formula, theory, remark, "effective gate work function φ_m,eff [eV]"
ZnHf–a-HfO2 interface, ML-r2SCAN meta-GGA, a learned potential made the glass; this method failed a lab check, 3.57
Sr3Ir–a-SiO2 interface, ML-r2SCAN meta-GGA, a learned potential made the glass; this method failed a lab check, 2.86
Pt3Tl–a-HfO2 interface, ML-r2SCAN meta-GGA, a learned potential made the glass; this method failed a lab check, 4.66
BeSi3–a-Al2O3 interface, ML-r2SCAN meta-GGA, a learned potential made the glass; this method failed a lab check, 3.84
"crystalline Re–a-HfO2 interface, with 7 O/nm² at the interface", ML-r2SCAN meta-GGA, a learned potential made the glass; this method failed a lab check, 4.95
crystalline NiTiN2–a-HfSiO4 interface, ML-r2SCAN meta-GGA, a learned potential made the glass; this method failed a lab check, 4.43
"W3Co–a-ZrO2 interface, with 2 O/nm² at the interface", ML-r2SCAN meta-GGA, a learned potential made the glass; this method failed a lab check, 4.18
crystalline Ru3Sc–a-ZrO2 interface, ML-r2SCAN meta-GGA, a learned potential made the glass; this method failed a lab check, 3.99
"V3W–a-ZrO2 interface, with 4.5 O/nm² at the interface", ML-r2SCAN meta-GGA, a learned potential made the glass; this method failed a lab check, 3.97
largely disordered RhTi–a-HfSiO4 interface, ML-r2SCAN meta-GGA, a learned potential made the glass; this method failed a lab check, 4.15
"TlSi–a-Al2O3 interface, with 7 O/nm² at the interface", ML-r2SCAN meta-GGA, a learned potential made the glass; this method failed a lab check, 4.71
"crystalline YWN2–a-Al2O3 interface, with 2 O/nm² at the interface", ML-r2SCAN meta-GGA, a learned potential made the glass; this method failed a lab check, 3.60